Surrogate-model predictions.

amorphous Ge42Te27S19Se12 by ML-r2SCAN (remark: a learned potential made the glass) -> εs 18.4
amorphous Y44Co38Si18 oxide by ML-r2SCAN (remark: a learned potential made the glass) -> ΔEf -3.02 eV per atom
a-Se0.7S0.17Sb0.13 by ML-r2SCAN with HSE06's shift (remark: a learned potential made the glass; this method failed a lab check) -> estimated E_Tauc 1.38 eV
amorphous Al43Zr31Hf26 oxide by ML-r2SCAN with HSE06's shift (remark: a learned potential made the glass; this method failed a lab check) -> estimated E_Tauc 5.42 eV
Y(0001) on top of Ta2O5(111) by ML-r2SCAN+rVV10 (remark: this method failed a lab check) -> interface separation energy 2.80 J/m²
a-Se0.7Ga0.28Sb0.02 by ML-r2SCAN+D3 (remark: a learned potential made the glass) -> estimated Eg (without band tails) 1.40 eV
(001) tetragonal FeZn2Al surface (space group I4/mmm) by ML-PBEsol -> surface energy 1.55 J/m²
SrY2Se4 (space group Pnma) by ML-r2SCAN -> static k value 15.6